Within ML-DFT (r2SCAN), Ca3Mg2Ga6Pd12 in R-3m is found to have a transverse contraction ratio of 0.340. Sr2CrO4Cl in Pbcm was studied in ML-r2SCAN+U, where its transverse contraction ratio equals 0.268.